A potassium-for-radium substitution (K$_{Ra}$) in RaCS$_{3}$ [P1] (under the most favorable growth conditions for the defect) was studied in ML-r²SCAN with HSE06 band edges (remark: further charges may be stable), where its E$_{form}$ (E$_{F}$ at midgap) equals -0.28 eV.